Machine-learning estimates, not calculations

hexagonal Be(0001) with a cubic Ba₃SnO(100) overlayer by ML-predicted r2SCAN+rVV10 => work per unit area to separate the interface into two free surfaces 1.82 J/m²
orthorhombic Sb₂S₃(100) with a cubic TbNiSb(110) overlayer by ML-predicted r2SCAN+rVV10 => work per unit area to separate the interface into two free surfaces 1.26 J/m²
hexagonal Sc₅Ge₃(101̄1) with a cubic Ag(110) overlayer by ML-predicted r2SCAN+rVV10 => work per unit area to separate the interface into two free surfaces 2.24 J/m²
cubic HfC(100) with a tetragonal W₅Si₃(100) overlayer by ML-predicted r2SCAN+rVV10 => work per unit area to separate the interface into two free surfaces 2 J/m²
Pm-3n Mo3Si(111) on Fm-3m HfC(100) by ML-predicted r2SCAN+rVV10 => work per unit area to separate the interface into two free surfaces 3.03 J/m²
I4/mmm Sr2ZnN2(110) on Immm CsO(011) by ML-predicted r2SCAN+rVV10 => work per unit area to separate the interface into two free surfaces 0.27 J/m²
orthorhombic Ru₂Si(001) with a hexagonal AlTi₄N₃(0001) overlayer by ML-predicted r2SCAN+rVV10 => work per unit area to separate the interface into two free surfaces 5.23 J/m²
orthorhombic Ca₂Sn(100) with a tetragonal W₅Si₃(100) overlayer by ML-predicted r2SCAN+rVV10 (remark: this method failed a lab check: work of separation) => work per unit area to separate the interface into two free surfaces 2.06 J/m²
hexagonal La(0001) with a hexagonal Pt₂Ge(101̄1) overlayer by ML-predicted r2SCAN+rVV10 => work per unit area to separate the interface into two free surfaces 3.92 J/m²
P4/mmm MnPt(101) on Cmcm YGe3(010) by ML-predicted r2SCAN+rVV10 => work per unit area to separate the interface into two free surfaces 2.98 J/m²
P6/mmm TaB2(10-11) on R-3m Sr2NI(10-14) by ML-predicted r2SCAN+rVV10 (remark: this method failed a lab check: work of separation) => work per unit area to separate the interface into two free surfaces 0.86 J/m²
cubic Si(110) with a hexagonal Nb₂AlC(0001) overlayer by ML-predicted r2SCAN+rVV10 (remark: this method failed a lab check: work of separation) => work per unit area to separate the interface into two free surfaces 4.26 J/m²
Pnma SnSe(100) on P-3m1 CaCd2As2(10-11) by ML-predicted r2SCAN+rVV10 => work per unit area to separate the interface into two free surfaces 0.49 J/m²
Rh(111) on CaF2(111) (fluorite structure) by ML-predicted r2SCAN+rVV10 (remark: this method failed a lab check: a work of adhesion's change between two substrates) => reversible work per unit area to separate the interface into two free surfaces 0.56 J/m²
cubic InP(111)A with a trigonal BaMg₂Bi₂(0001) overlayer by ML-predicted r2SCAN+rVV10 => work per unit area to separate the interface into two free surfaces 1.02 J/m²
trigonal ZrSe₂(0001) with a tetragonal Ti₅Te₄(100) overlayer by ML-predicted r2SCAN+rVV10 (remark: this method failed a lab check: work of separation) => work per unit area to separate the interface into two free surfaces 0.25 J/m²
cubic CaS(100) with a cubic BeTe(100) overlayer by ML-predicted r2SCAN+rVV10 => work per unit area to separate the interface into two free surfaces 0.94 J/m²
I4/mcm Ta2Si(112) on F-43m InP(111)B by ML-predicted r2SCAN+rVV10 (remark: this method failed a lab check: work of separation) => work per unit area to separate the interface into two free surfaces 3.28 J/m²
cubic YNi₂(110) with a rhombohedral LiPb(011̄2) overlayer by ML-predicted r2SCAN+rVV10 => work per unit area to separate the interface into two free surfaces 2.02 J/m²
triclinic CaGe₂O₅(010) with a cubic LuMg(100) overlayer by ML-predicted r2SCAN+rVV10 (remark: this method failed a lab check: work of separation) => work per unit area to separate the interface into two free surfaces 2.18 J/m²
cubic HfMo₂(100) with a hexagonal Zr₅Ge₃(101̄0) overlayer by ML-predicted r2SCAN+rVV10 => work per unit area to separate the interface into two free surfaces 4.02 J/m²
tetragonal BaTiO₃(110) with an orthorhombic ScGe(111) overlayer by ML-predicted r2SCAN+rVV10 (remark: this method failed a lab check: work of separation) => work per unit area to separate the interface into two free surfaces 1.41 J/m²
hexagonal Li₃As(101̄0) with a hexagonal WSe₂(0001) overlayer by ML-predicted r2SCAN+rVV10 => work per unit area to separate the interface into two free surfaces 0.36 J/m²
hexagonal KSnAs(101̄0) with a tetragonal Sr₂Nb₅O₉(001) overlayer by ML-predicted r2SCAN+rVV10 (remark: this method failed a lab check: work of separation) => work per unit area to separate the interface into two free surfaces 0.75 J/m²